Approximate values: calculated results with some random noise added.

The table lists the approximate r²SCAN charge-state transition level (+/0) referenced to the VBM for a tantalum–zirconium defect pair (Ta(Hf)–Zr(Hf)) in m-hafnium(IV) oxide as about 4.08 eV.
The approximate r²SCAN number for the lowest energy found relative to the nearest-neighbour configuration for defects 3.23 Å apart in charge state +3 of an indium–vacancy defect pair (In(Ga)–v(N)) in alpha-gallium mononitride is about 0.06 eV.
For a silicon–tungsten defect pair (Si(Hf)–W(Hf)) in monoclinic hafnium(IV) oxide, the approximate HSE06 charge-state transition level (−/2−) referenced to the VBM is 4.7 eV.
We report the approximate HSE06 dopant segregation energy (interface minus Si bulk) for C in place of Ge or Si at the interface of Ge on Si(111) (1.95×10¹⁴ per cm²) as about -0.03 eV.
The short answer is that the approximate HSE06 complex binding energy (Fermi level in the middle of the gap, positive = bound) for a carbon–nitrogen defect pair (C(S)–N(S)) in molybdenite (moly disulfide) (P6_3/mmc, No. 194) is about 0.80 eV.
System: N on P's site next to a vacancy of P in zinc-blende InP (F-43m); functional: approximate r²SCAN; metastable charge-state transition level (3+/2+) referenced to the VBM: -0.1 eV.
What does approximate HSE06 give for the complex binding energy (neutral defects, positive = bound) of P on Si's site next to a vacancy of C in 4H-SiC (P63mc)? 2.3 eV.
The table lists the approximate r²SCAN (VASP, relaxed) ΔΦBn for Ga in a void of the film (site 2, with 2 Ti and 5 Si as neighbours) at a contact of amorphous Ti0.50Si0.50 on Si, sample 25 as 0.15 eV.
The predicted segregation energy from bulk Si0.5Ge0.5 for C in place of Ge or Si at the interface of Si0.5Ge0.5 on Si(110) (0.6×10¹⁴ per cm²) (remark: the alloy is an ordered stand-in), using approximate r²SCAN, is about -0.18 eV.
With exchange and correlation described by approximate HSE06, the complex binding energy (neutral defects, positive = bound) for a titanium–vacancy defect pair (Ti(Zr)–v(O)) in monoclinic zirconium(IV) oxide (P2_1/c, No. 14) is 0.7 eV.
For the Al0.25Ga0.75N/GaN(0001) heterostructure with an interfacial N atom replaced by Bi (sheet concentration of 2.85×10¹⁴ atoms/cm²), the segregation energy from bulk GaN expected from approximate HSE06 is -0.05 eV.
Result for the In0.5Al0.5P/In0.5Ga0.5P(001) heterostructure with an interfacial P atom replaced by N (sheet concentration of 1.55×10¹⁴ atoms/cm²), approximate r²SCAN level, segregation energy from bulk In0.5Ga0.5P: about -0.6 eV.
Result for Fm-3m CrN(100) on P-4m2 AlGaAs2(100) [zincblende (110)], approximate r²SCAN+rVV10 with HSE06 band edges level, conduction band step from AlGaAs2 to CrN: -0.78 eV.
Method: approximate r²SCAN; property: dopant segregation energy (interface minus Si bulk); structure: B in place of Ge or Si at the interface of Si0.5Ge0.5 on Si(001) (0.84×10¹⁴ per cm²) (remark: the alloy is an ordered stand-in); value: about -0.17 eV.
For Al on Sn's site next to In on Sn's site in rutile SnO2 (P42/mnm), approximate PBE0 gives the charge-state transition level (−/2−) referenced to the VBM as 1.9 eV.
Density functional theory with approximate r²SCAN+rVV10 with HSE06 band edges puts the valence band step from PbI2 to MoO3 for a bilayer with PbI2 on top of MoO3 (remark: unreliable, as it has next to no gap; this method failed a lab check: barrier for holes) at about -2.06 eV.
If you need the E_mig for 3D diffusion for diffusion of the Cl(Se)-v(Se) complex in zinc-blende ZnSe (charge state +1), approximate HSE06 gives about 2.3 eV.
In the approximate r²SCAN+rVV10 with HSE06 band edges description of cubic ZnS (110)/cubic NbRuSb (110), the valence band step from NbRuSb to ZnS is -1.90 eV.
